According to ML-DFT-r2SCAN, a (0001)-oriented surface of rhombohedral MnZrO3 (space group R-3, #148) has an ionization energy of 4.53 eV.

At the ML-r2SCAN+rVV10 level, a (1-10)-oriented surface of triclinic Fr6Hf3P2O2F32 (space group P-1, #2) shows an ionization energy of 7.31 eV.

At the ML-DFT-r2SCAN level, the (010) surface of CuZnBS3 (space group Cm) shows an ionization energy of 5.41 eV.

According to ML-r2SCAN+rVV10, a (104)-oriented surface of triclinic SrIn4SnTe3Se8 (space group P-1, #2) has an ionization energy of 5.33 eV.

At the ML-r2SCAN+rVV10 level, a (010)-oriented surface of orthorhombic Na2CdSe2 (space group Ibam, #72) shows an ionization energy of 4.96 eV.

According to ML-DFT-r2SCAN, a (0001)-oriented surface of trigonal Ba4Ta2O9 (space group P321, #150) has an ionization energy of 3.13 eV.

According to ML-DFT-r2SCAN, a (101)-oriented surface of orthorhombic BiHgO2 (space group Pnma, #62) has an ionization energy of 5.14 eV.

According to ML-DFT-r2SCAN, a (10-14)-oriented surface of rhombohedral Rb4Ta3NbO12 (space group R-3m, #166) has an ionization energy of 4.51 eV.